According to ML-r2SCAN+rVV10, ordered K2.25Na0.75Zn [P4/mmm] has an atomic volume of 40.8 Å3/atom. At the ML-DFT-r2SCAN level, Fe1 Hf2 Sc1 [Cmcm] shows a minimum Drude plasma frequency over polarization directions of 1.87 eV. According to ML-r2SCAN and r2SCAN+rVV10, Hf1 S4 Sr2 [I4/mmm] has an ionic dielectric constant of 31.5. According to ML-r2SCAN+rVV10, the RuO2(110) (P4_2/mnm)/SrO2(001) (I4/mmm) interface has a shortest nearest-neighbour distance across the interface of 2.30 angstrom. At the ML-r2SCAN+U and HSE06 level, Ga1 K4 Na1 O14 V4 [P-4] shows a highest figure of merit for piezoelectric energy harvesting of 0.74 GPa. According to ML-r2SCAN+rVV10, I6 K2 Te1 [P2_1/c] has a density ρ of 4.33 g/cm3. At the ML-r2SCAN+rVV10 level, As2 Mo1 O8 [C2/m] (T/K = 300) shows a heat-capacity-weighted mean anharmonic linewidth relative to frequency (%) of 2.23. At the ML-DFT-r2SCAN level, Yb5Co4Si14 [P21/c] shows a figure of merit ρ0λ of 42.0 ×10⁻¹⁶ Ω m². At the ML-DFT-r2SCAN level, In1 O3 P1 [R3m] shows an in-plane electron effective mass m*ab of 0.60 m_e. At the ML-DFT-r2SCAN level, ordered Ta0.5Nb0.5Zn3 [P4/mmm] shows a Young's modulus (Y) of 198 GPa. According to ML-DFT-r2SCAN, Ba4SrIn3C6 [Im-3m] (remark: probably metallic, and in good metals electrons carry most of the heat) has a minimum lattice contribution to the thermal conductivity of 0.593 W/mK. At the ML-DFT-r2SCAN level, Be1 Ca1 Si2 [Pmma] shows an electronic DOS g(EF) of 0.205 per eV per atom.